Estimates, from a fitted model

Columns: ML-estimated energy gap [eV]; ML-estimated polycrystalline shear modulus [GPa]; ML-estimated Young's modulus [GPa]
CrCo<sub>6</sub>BrO<sub>7</sub>: 2.37, 53, 137
SrYAgTe<sub>2.58</sub>S<sub>0.42</sub> (space group Cmcm): 1.56, 22.4, 57
lithium manganese chloride LiMn<sub>2</sub>Cl<sub>5</sub> (space group C2/c): 5.09, 12.1, 30.2
AlSF: 4.52, 46.3, 114
Al0.74Ga0.26N: 5.16, 125, 305
In<sub>2</sub>CuAg<sub>0.35</sub>Li<sub>0.65</sub>Se<sub>4</sub>: 1.31, 17.9, 47.2
K<sub>2.75</sub>Na<sub>0.25</sub>Ga<sub>3</sub>Ge<sub>7</sub>Se<sub>20</sub>: 2.35, 13.2, 34.9
Sc(CuO)<sub>3</sub>: 2.17, 33.4, 88
Rb6Ta2.72Nb1.28Se25: 1.44, 9.6, 24.4
Rb2Cd2.7Mg0.3B16O28: 4.71, 38.2, 97
cobalt copper fluoride Co<sub>0.03</sub>Cu<sub>0.97</sub>F<sub>2</sub>: 3.75, 29.2, 77
rubidium copper chloride RbCu<sub>2</sub>Cl<sub>3</sub>: 4.14, 8.3, 21.8
K3B6Cl0.75F0.25O10: 6.99, 32.9, 82
Bi2TeBr2O11: 3.36, 23.6, 61
Cu2NiSnS4: 1.22, 26.5, 72
NH<sub>4</sub>CdF<sub>3</sub>: 6.07, 13.2, 33.8
rubidium vanadium oxide RbV<sub>2</sub>O<sub>6</sub> (space group Fd-3m): 2.22, 23.9, 62
Ba2V2ZnS8: 1.58, 16.7, 43.3
Ba2Li6Be3Ge3S14: 3.40, 27.2, 67
rubidium potassium iodide Rb<sub>0.06</sub>K<sub>0.94</sub>I: 5.93, 5.8, 14.5
yttrium lutetium fluoride Y<sub>0.85</sub>Lu<sub>0.15</sub>F<sub>3</sub>: 10.05, 51, 129
Eu<sub>2</sub>Mn<sub>0.97</sub>In<sub>0.03</sub>Ge<sub>2</sub>S<sub>6</sub>O: 2.38, 21.7, 56
Cs<sub>3</sub>Hf<sub>2</sub>SbS<sub>7</sub>: 2.07, 14.5, 36.8
Bi<sub>3</sub>Te<sub>2</sub>S<sub>2</sub>: 0.20, 17.8, 45.4
lutetium erbium vanadium oxide Lu<sub>0.18</sub>Er<sub>0.82</sub>VO<sub>4</sub>: 3.69, 54, 143
AgBr<sub>0.08</sub>Cl<sub>0.92</sub>: 3.07, 7.9, 20.9
Li2In2Sb3S7Cl3: 2.16, 14.9, 37.0
Mo<sub>4</sub>H<sub>4</sub>Pb<sub>3</sub>O<sub>4</sub>Br<sub>4</sub>: 1.89, 15.7, 41.1
barium europium titanium oxide Ba<sub>0.19</sub>Eu<sub>0.81</sub>TiO<sub>3</sub>: 1.85, 101, 246
LiYZn3CN4: 2.73, 53, 134
Cd<sub>3</sub>Sb<sub>0.9</sub>P<sub>1.1</sub>: 0.25, 19.3, 50
Cs<sub>2</sub>SnBr<sub>2.08</sub>Cl<sub>3.92</sub> (space group Fm-3m): 3.83, 5.7, 14.1